Crystal & Symmetry & Theory & Predicted energy band gap [eV] \\
\hline
Li7Ni2Mg3 & P-3m1 & ML-DFT-HSE06 & 0.0 \\
Li2InAsO2N2 & Pmn21 & ML-DFT-HSE06 & 3.2 \\
hexagonal Sc2YRbTe2Se4 & P63/mmc & ML-DFT-HSE06 & 0.4 \\
K2TlPuO6 & Fm-3m & ML-DFT-HSE06 & 2.4 \\
Ag16Ga15AlSe24O8 & P1 & ML-DFT-HSE06 & 1.3 \\
tetragonal Mg2Na4K2O5 & P42/mnm & ML-DFT-HSE06 & 3.6 \\
trigonal NbSrTlCl6 & P312 & ML-DFT-HSE06 & 1.5 \\
Zn3WO6 & R-3 & ML-GW (G0W0 from r2SCAN) & 4.3 \\